# Predictions of a model fitted to DFT for real and hypothetical materials

formula	space group	case	functional	remark	result
a-Zr0.8Ba0.2O1.8 gate dielectric on 1L-MoS2	-	-	ML-r2SCAN with hybrid band edges	a learned potential made the glass; this method failed a lab check	electron barrier 2.8 eV
Al (111)/Nb-ended Nb2AlC (0001)	-	-	ML-r2SCAN+rVV10	this method failed a lab check	work of separation 4.0 J/m²
InAs0.5P0.5/In0.875Ga0.125As0.875Sb0.125 on InP(001)	-	-	ML-HSE06 + spin-orbit coupling	this method failed a lab check	hole barrier from the first layer into the second -0.4 eV
a-Sb-Ge-Ga-Te (26 at.% Ge, 25 at.% Ga and 11 at.% Te, balance Sb)	-	-	ML-r2SCAN+rVV10	a learned potential made the glass	density 5.7 g/cm³
Gd3Ho2I5O5	P4/nmm	-	ML-r2SCAN+rVV10	-	mean lattice thermal conductivity with one isotope of each element at 300 K by the Boltzmann equation in r2SCAN 2.5 W/(m K)
Ba2Al3BS8	Pm	at 300 K	ML-r2SCAN+rVV10	-	isotopically pure lattice thermal conductivity 1.0 W/(m K)
Mg16TiSi7O32 (010) surface	C2	-	ML-r2SCAN+U	-	surface energy 1.5 J/m²
CaMgC2O6 (10-14) (R-3) with a Ti5Si4 (101) (P41212) overlayer	-	-	ML-r2SCAN+rVV10 with HSE06 band edges	this method failed a lab check	electron barrier 2.4 eV